A fitted model's guesses for known or invented materials

ML-r2SCAN gives a (101)-oriented surface of MgCd$_{7}$Se$_{8}$ (#113) a direction-averaged surface stress (tensile positive) of 0.18 N/m.